Machine-learning estimates, not calculations

P63/mmc V2GaC(0001) on I4/mmm Ba2ZrS4(001) was studied in ML-estimated r²SCAN+rVV10 (remark: this method failed a lab check: work of separation), where its interface separation energy equals 1.96 J/m².

Within ML-estimated r²SCAN+rVV10, Pd(110) [Fm3̄m] on a Nb(111) [Im3̄m] substrate is found to have an interface separation energy of 5.44 J/m².